These calculated values have been blurred a little, so none is exact

- monoclinic HfO2 [P21/c], Nb at a site normally held by Hf immediately neighbouring substitutional F on the O site: approximate HSE06 fixed-charge binding energy for F_O(+1) + Nb_Hf(+1) → F_O–Nb_Hf(+2) -0.35 eV
- Al2O3 [C2/m], interstitially diffusing Sn in the 0 charge state, θ-phase: approximate r2SCAN hopping barrier for long-range diffusion (along [0 1 0]) 0.42 eV
- Ag [Fm-3m], interstitial O diffusion, fcc: approximate r2SCAN hopping barrier for long-range diffusion (in all three dimensions) 0.5 eV
- cuprite Cu2O, Cu vacancy: approximate HSE06 (remark: the host may rearrange around v_Cu(0)) 0/-1 level relative to the VBM 0.05 eV
- zircon (ZrSiO4), Al substituting for Si and substitutional Al on the Si site side by side: approximate HSE06 binding energy of the neutral pair 0.86 eV
- B4 ZnO, Cl-on-O substitution and the Cl-on-O substitution side by side: approximate HSE06 binding energy with pair and constituents neutral -0.33 eV
- bixbyite In2O3, W_In-Zn_In complex: approximate HSE06 binding energy when E_F lies at the conduction band's bottom 1.7 eV
- tetragonal SrTiO3 [I4/mcm], Na on the Sr site next to Nb on the Ti site: approximate HSE06 (remark: sensitive to the host's soft mode; the perfect host can distort, which the reference lacks) binding energy (Fermi level at the conduction band's bottom) 0 eV
- CaF2 [Fm-3m], O on the F sublattice in the first coordination shell of one H atom in an interstitial position: approximate HSE06 binding energy (positive if they attract) (O_F(0) + H_i(+1) → O_F–H_i(+1)) 0.72 eV
- rutile SnO2, +4 state of Si interstitial: approximate r2SCAN (remark: In r2SCAN a form with the displaced host atom further from the guest, or the host further rearranged, lies up to 0.2 eV below the lowest compact form) migration barrier (along [0 0 1]) 0.43 eV
- beta-Si3N4 [P63/m], complex of a Si_N substitution and a vacancy on the nitrogen site: approximate HSE06 binding energy of the neutral pair 2.53 eV
- BeO, S_O–V_O complex in charge state +2, wurtzite: approximate r2SCAN migration barrier (within the (0 0 1) plane) 2.12 eV